Machine-learning estimates, not calculations

[ML-estimated HSE06] wurtzite AlN in P63mc, Ga on Al's site next to interstitial Be: binding energy of the complex for Ga(Al)[0] + Be(i)[0] -> (Ga(Al)-Be(i))[0] (> 0 is attractive) = 0.22 eV
[estimated r²SCAN] zirconium oxide (ZrO2) in P4_2/nmc, diffusion of zirconium-site hafnium via zirconium vacancies, tetragonal, charge state -4: migration barrier = 3.27 eV
[surrogate HSE06] alpha-Al2O3, Se(O)–Hf(Al) center (remark: shallow levels aren't counted): (1+/2+) double donor level above the valence band = 1.44 eV
[estimated HSE06] 4H-SiC, Cl(i)–S(Si) center: binding energy of the complex for neutral defects (> 0 is attractive) = 2.28 eV